A fitted model's guesses for materials that may not exist (not simulated directly):

RbSr(N₃)₃ (space group C2/c, no. 15)
functional: ML-r²SCAN
hole mass parallel to the c-axis: 5 m_e

SrPO₃ (space group P1̄, no. 2), T/K = 300
functional: ML-r2SCAN+U
frequency below which phonons contribute 50% of κ_L: 45 cm-1